Neural-network predictions for materials that may not exist (not first-principles results):

[ML-r2SCAN] Cu2Zr2La(101) surface [P4/mbm, no. 127]: surface energy γ = 1.38 J m⁻²
[ML-HSE06+SOC] GaAs1−xPx (x = 0.1875)/Al0.25Ga0.75As0.8125P0.1875 heterojunction, strained to GaAs (001) (remark: this method failed a lab check): ΔEv (first layer relative to the second layer) = 0.15 eV
[ML-r2SCAN] AlSc2Cu3O6 [R-3c, no. 167], neutral Sc vacancy (VSc), in the scandium-rich limit: E_f = 10.38 eV
[ML-r2SCAN with HSE06 band edges] GePS [Pnma, no. 62], interstitial H atom (H_i) (remark: further charges may be stable): (+/0) donor level above the valence band = 1.62 eV